Surrogate-model predictions

Task: estimate the ML-estimated HSE06 result for interstitially diffusing Mg in charge state +2 in 4H-SiC.
Answer: kinetic barrier to long-range diffusion 2.48 eV

Q: What does ML-estimated r2SCAN give for interstitially diffusing Pt carrying total charge +1 in α-quartz SiO2?
A: The energy barrier for diffusion (excluding formation) is 0.61 eV.

Task: estimate the surrogate r2SCAN result for F(i) in Ag (space group Fm-3m) (fcc).
Answer: kinetic barrier to long-range diffusion 0.3 eV

Task: estimate the ML-predicted r2SCAN result for Nb_B + V_B complex carrying total charge +1 in BAs (zinc-blende).
Answer: migration barrier 3.97 eV

Q: What does ML-r2SCAN give for Br substituting O and migrating via a O vacancy, q = +1 in La2O3 (space group P-3m1) (hexagonal)?
A: The migration barrier is 2.7 eV.

Task: estimate the ML-predicted HSE06 result for the C_As–V_As complex with charge -2 in zinc-blende AlAs.
Answer: rate-limiting migration barrier 2.56 eV

Q: What does ML-estimated r2SCAN give for the interstitial Br atom in the +3 charge state in ZnS (space group F-43m) (zinc-blende)?
A: The activation energy for migration is 1.13 eV.

Q: What does estimated r2SCAN give for the Re_Cd-V_Cd pair with charge -2 in zinc-blende CdTe?
A: The energy barrier for diffusion (excluding formation) is 1.55 eV.

Task: estimate the ML-HSE06 result for Ge on interstitial sites with charge +2 in bulk 2H-WSe2.
Answer: migration barrier 1.42 eV

Q: What does ML-estimated r2SCAN give for the +2 state of He atom at an interstitial site in InP (space group F-43m) (zinc-blende)?
A: The long-range migration barrier is 1.1 eV.

Task: estimate the ML-predicted HSE06 result for the -1 state of H(i) in SnO2 (space group P42/mnm) (rutile).
Answer: migration enthalpy 0.76 eV

Task: estimate the estimated HSE06 result for the +3 state of vacancy-assisted F on As sites (with V_As) in InGaAs2 (space group P-4m2) (ordered zinc-blende).
Answer: migration energy 2.2 eV

Q: What does estimated r2SCAN give for the Pd_Si–V_Si complex in NiSi (space group Pnma) (orthorhombic)?
A: The energy barrier for diffusion (excluding formation) is 1.78 eV.

Q: What does surrogate r2SCAN give for Br(O) diffusing via V(O) in charge state +1 in HfSiO4 (zircon-type)?
A: The migration energy is 4.11 eV.

Task: estimate the surrogate r2SCAN result for vacancy-mediated chlorine diffusion in Cu (space group Fm-3m) (fcc, on Cu's site, paired with a vacancy of Cu).
Answer: energy barrier for diffusion (excluding formation) 0.77 eV

Task: estimate the estimated r2SCAN result for Cu_C + V_C complex in TiC (space group Fm-3m) (rock-salt).
Answer: migration barrier 4.09 eV

Task: estimate the estimated HSE06 result for B migration by the interstitial mechanism in YF3 (space group Pnma) (orthorhombic, charge +3).
Answer: hopping barrier for long-range diffusion 1.27 eV

Task: estimate the ML-estimated r2SCAN result for Pd migration by the interstitial mechanism in SiGe (space group F-43m) (ordered zinc-blende, charge +2).
Answer: migration barrier 0.66 eV

Q: What does ML-r2SCAN give for the Si_Zn–V_Zn complex in the 0 charge state in ZnSe (zinc-blende)?
A: The hopping barrier for long-range diffusion is 1.9 eV.

Q: What does ML-estimated r2SCAN give for vacancy-mediated Ti_Al (V_Al partner) in fcc Al?
A: The migration barrier is 1.38 eV.

Task: estimate the ML-estimated r2SCAN result for the Nb_N–V_N complex in rock-salt TiN.
Answer: rate-limiting migration barrier 4.02 eV

Task: estimate the surrogate HSE06 result for the +3 state of interstitial Nb atoms in In2O3 (bixbyite).
Answer: energy barrier for diffusion (excluding formation) 1.77 eV

Task: estimate the estimated r2SCAN result for Te substituting O and migrating via a O vacancy, q = +2 in rutile TiO2.
Answer: long-range migration barrier 2.37 eV

Q: What does estimated r2SCAN give for interstitial S atoms in charge state 0 in Al2O3 (corundum)?
A: The energy barrier for diffusion (excluding formation) is 1.47 eV.

Q: What does ML-predicted r2SCAN give for vacancy-assisted K on Mo sites (with V_Mo) in Mo (space group Im-3m) (bcc)?
A: The migration barrier is 1.79 eV.

Q: What does ML-predicted r2SCAN give for Cr on interstitial sites, q = +1 in diamond?
A: The hopping barrier for long-range diffusion is 1.95 eV.

Task: estimate the ML-predicted HSE06 result for Au migration by the interstitial mechanism in Si3N4 (space group P63/m) (β-phase, charge 0).
Answer: hopping barrier for long-range diffusion 0.24 eV

Q: What does ML-estimated HSE06 give for migration of interstitial iron in ZrO2 (space group P21/c) (monoclinic, charge +1)?
A: The kinetic barrier to long-range diffusion is 2.69 eV.

Task: estimate the ML-estimated HSE06 result for interstitial boron diffusion in AlN (space group P63mc) (wurtzite, charge +1).
Answer: long-range migration barrier 1.24 eV

Q: What does estimated HSE06 give for interstitial F atoms with charge -1 in tetragonal SrTiO3?
A: The diffusion barrier is 0.95 eV.

Task: estimate the ML-predicted r2SCAN result for Lu interstitial with charge +3 in Si (diamond-cubic).
Answer: hopping barrier for long-range diffusion 1.44 eV

Task: estimate the estimated r2SCAN result for the +2 state of mobile interstitial Ca in Y3Al5O12 (garnet).
Answer: migration barrier 0.93 eV